Machine-learning estimates for materials that may not exist

K2O in R-3m | ML-r2SCAN+rVV10 and r2SCAN | strongest IR peak position 228 1/cm
Rb₂NbH₂Pt₂Br₁₅ in No. 15 | ML-r2SCAN + spin-orbit coupling | energy separation of the spin-split conduction bands 0.0 meV
Cu₃Si₆Zn₈ in No. 212 | ML-r2SCAN | V/N 15.1 Å³ per atom
W₅RuIr₄ in No. 123 | ML-r2SCAN | ρλ figure of merit along the worst transport axis 14.7 ×10⁻¹⁶ Ω m²